Estimates from a network trained on simulations for possibly hypothetical materials (not calculations).

Within ML-r²SCAN, crystalline Mo3TiN4/amorphous ZrO2 (remark: a learned potential made the glass; this method failed a lab check) is found to have an effective metal work function of 3.80 eV.
Within ML-r²SCAN, Hf5Ge3MoRu4Pt2 [P3m1] is found to have a bulk modulus B0 of 204 GPa.
A neutral vacancy on the Na sublattice in C2H7N4NaO2 [Pnma] (Na-rich conditions) was studied in ML-r²SCAN, where its energy of formation equals 5.13 eV.
Within ML-r²SCAN, the (010) facet of BaCuSiTe3 [Pc] is found to have a surface energy γ of 0.28 J/m².
Sb substituting for Te in MgCd2ZnTe4 [I-4] was studied in ML-DD-RSH-CAM (remark: further charges may be stable), where its (−/0) acceptor level above the valence band equals 0.85 eV.
the Al0.1875Ga0.8125Sb/InAs heterojunction, coherently strained to (110)-oriented InAs was studied in ML-HSE06 + spin-orbit coupling (remark: this method failed a lab check), where its valence band offset Ev(Al0.1875Ga0.8125Sb) − Ev(InAs) equals 0.56 eV.
orthorhombic CsPbBr3(010) with a hexagonal Cr2AlC(0001) overlayer was studied in ML-r2SCAN+rVV10 (remark: this method failed a lab check), where its work of separation W_sep equals 1.73 J/m².
LiCu(SO4)(OH) [P21/c] was studied in ML-r2SCAN+U, where its hole eff. mass equals 8.3 m₀.
Within ML-r²SCAN, La3Ti10N10O3 [P1] is found to have a formation energy of -2.06 eV per atom.
Within ML-r2SCAN+rVV10 with HSE06 band edges, Pt(001) on a BaO(110) substrate is found to have a Schottky barrier height for electrons of 1.31 eV.
KZr2OTe2 [P4/mmm] was studied in ML-r2SCAN+rVV10, where its estimated band gap equals 0.00 eV.
The (001) facet of Mg8PtIn5 [I-4m2] was studied in ML-r²SCAN, where its vacuum work function equals 3.87 eV.